# Values estimated by a neural network for known or invented materials (not simulated directly)

As$_{0.44}$S$_{0.27}$Se$_{0.16}$Sb$_{0.13}$ glass
functional: an ML model of a learned potential
density: 4.06 g/cm3

Nb$_{3}$Pd$_{7}$Te$_{2}$(001) slab (P$\bar{4}$m2)
functional: ML-r2SCAN
γ$_{surf}$: 0.07 J m-2

interface of β-Al$_{0.25}$In$_{0.5}$Ga$_{1.25}$O$_{3}$ with β-Al$_{x}$In$_{1-x}$GaO$_{3}$ (x = 0.5), pseudomorphic on β-Al$_{0.5}$In$_{0.25}$Ga$_{1.25}$O$_{3}$($\bar{2}$01)
functional: an ML model of a dielectric-dependent hybrid with spin–orbit coupling
remark: this method failed a lab check
CBO (β-Al$_{0.5}$In$_{0.5}$GaO$_{3}$ − β-Al$_{0.25}$In$_{0.5}$Ga$_{1.25}$O$_{3}$): 0.14 eV

Cs$_{6}$PdPt$_{2}$Br$_{9}$Cl$_{3}$ (Cm)
functional: ML-r²SCAN+rVV10
hole mass: 11.7 m₀

Al$_{0.75}$Li$_{0.21}$Si$_{0.04}$O$_{1.31}$ glass
functional: ML-r2SCAN
remark: a learned potential made the glass
static dielectric constant: 8.0

P21/m ZrTe3(001) on R-3m SmSI(0001)
functional: ML-r²SCAN+rVV10
remark: this method failed a lab check
work of interfacial separation: 0.22 J m-2

ZrLaNi8B2 (P6/mmm)
functional: ML-r2SCAN
bulk modulus B: 182 GPa

Sr8Ta4In5Rh3O26 (P1)
functional: ML-HSE06
predicted E$_{g}$: 1.83 eV

ErMnGa(110) slab (Imma)
functional: ML-r2SCAN
vacuum work function: 3.64 eV

TcOF(011) slab (P2$_{1}$/c)
functional: ML-r2SCAN
vacuum work function: 5.15 eV

amorphous Ti$_{x}$Hf$_{1-x}$O$_{2}$ (x = 0.6)/1L-MoS$_{2}$ interface
functional: ML-r²SCAN with hybrid band edges
remark: a learned potential made the glass; this method failed a lab check
electron barrier height: 0.94 eV

F$\bar{4}$3m GaSb(110)/Pnma Sb$_{2}$Se$_{3}$(100) heterointerface
functional: ML-r²SCAN+rVV10 with HSE06 band edges
VBO (GaSb − Sb$_{2}$Se$_{3}$): 1.13 eV